Q: What does ML-r²SCAN+rVV10 give for I-42d CuAlTe2(001) on Pm-3m SrZrO3(100) (remark: this method failed a lab check)?
A: The work of separation W_sep is 0.36 J/m2.

Task: estimate the ML-r²SCAN+rVV10 result for Ag2Cl6Cs2Sr (space group P4_332, no. 212).
Answer: predicted VBM–CBM gap 3.12 eV

Q: What does ML-r²SCAN+rVV10 give for Fddd SrN6(001) on F-43m ScNiSb(100) (remark: this method failed a lab check)?
A: The work of separation W_sep is 1.14 J/m2.

Q: What does ML-r2SCAN give for NaNdO2 (space group R-3m)?
A: The m_h* is 2.81 m_0.